Within ML-r2SCAN+rVV10, I-43m Li3NbO4(100) grown on P6_3/mmc Zr3Al3C5(0001) (remark: this method failed a lab check) is found to have a work of interfacial separation of 1.63 J/m2.